Predictions of a model fitted to DFT for known or invented materials (not simulated directly)

Calculations on RbYHgSe3 (P3) with ML-r²SCAN+rVV10 yield a second-order elastic constant C33 of 51 GPa.
With ML-r²SCAN+rVV10 shifted to the HSE06 gap, we obtain for Ba2ScGaTe5 (barium scandium gallium telluride) (Cmc21, orthorhombic) a direct optical absorption onset E_onset at 10 μm⁻¹ of 2.37 eV.
Calculations on Pb2AcIClF5 (C2, monoclinic) with ML-r²SCAN with spin–orbit coupling yield a spin splitting of the valence band of 14.19 meV.
Calculations on Cmc21 Si2N2O(100) on F-43m BeS(111)B with ML-r²SCAN+rVV10 yield an interface dipole Δ of 2.60 eV.
Calculations on PtGa24B7N32 (P1, triclinic) with ML-r2SCAN yield a vibrational free energy at 200 K of 81.9 meV/atom.
With ML-r2SCAN, we obtain for Zr7V16Ga7AsPd (P2/m, monoclinic) a resistivity × MFP, worst axis of 52 ×10⁻¹⁶ Ω m².
With ML-r2SCAN, we obtain for ZnAlGaTeS3 (P1, triclinic) an infrared intensity I_IR of the strongest IR-active phonon of 515 km/mol.
Calculations on Ba12Tl3O4 (Im-3) with ML-r²SCAN+rVV10 yield a daylight transmittance of a 10 nm film of 47.0 %.
With ML-r²SCAN with HSE06 band edges, we obtain for the TaCr2/AlGaN2 (10-10) interface (remark: this method failed a lab check) a p-type Schottky barrier height of 2.57 eV.
Calculations on the Ti-Ga-Al compound Ti2GaAl2 (P4/m, tetragonal) with ML-r2SCAN yield an imaginary part of the interband dielectric function at 3 eV of 13.9.
With ML-r2SCAN, we obtain for La2TiRh4In3 (P-4m2) a ratio of absorption cross-section to particle volume for a small sphere suspended in water at wavelengths of 700 to 1350 nm of 5.64 μm²/μm³.
With ML-r²SCAN shifted to the HSE06 gap, we obtain for Fe2ZnSe4 (Cm) a direct optical absorption onset E_onset at 1 μm⁻¹ of 1.27 eV.